crystal; space group; case; functional; remark; result
In0.1875Al0.125Ga0.6875As/Zn0.25Mg0.75Se0.75Te0.25 on InP(110); -; -; ML-HSE06 with spin–orbit coupling; this method failed a lab check; conduction band discontinuity ΔEc (positive if higher in Zn0.25Mg0.75Se0.75Te0.25) 0.78 eV
interface between Lu and F-terminated diamond(110); -; -; ML-r²SCAN; -; energy per unit interface area -5.79 J m-2
CuCrHfS4; Imma; (103) surface; ML-r²SCAN; -; surface energy 0.72 J m-2
silver containing dissolved lead at 400 kelvin; -; -; ML-r²SCAN; -; grain boundary segregation free energy -0.34 eV
IrSn2 on AlGaAs2(110); -; -; ML-r²SCAN; -; energy per unit interface area 0.95 J m-2
C16H6O10V2; I4122; -; ML-r2SCAN+rVV10; -; me* 4.8 m₀
Zn4Be13S16; No. 5; -; ML-r²SCAN; -; formation energy per atom -1.09 eV atom⁻¹
K2O; Pnma; K vacancy, in the growth that favours it most; ML-r2SCAN with HSE06 band edges; further charges may be stable; formation energy (EF = Eg/2) -0.20 eV
BaCd3Ti4O12; I4mm; interstitial O; an ML model of the study of a defect (r2SCAN, against HSE06's band edges); further charges may be stable; defect formation energy E_f (EF at midgap, most favorable chemical potentials) 2.53 eV
amorphous La42Y31Si27 oxynitride with 32% N; -; -; an ML model of a learned potential; -; dens. 5.18 g/cm3
B6O(01-12) (R-3m) contacted by Pd5B2(11-1) (C2/c); -; -; ML-r2SCAN+rVV10 with HSE06 band edges; this method failed a lab check; Schottky barrier Φn 1.52 eV
Co2FeGa(110) (Fm-3m)/GeSe(100) (Pnma) interface; -; -; ML-r2SCAN+rVV10; this method failed a lab check; W_sep 1.53 J m-2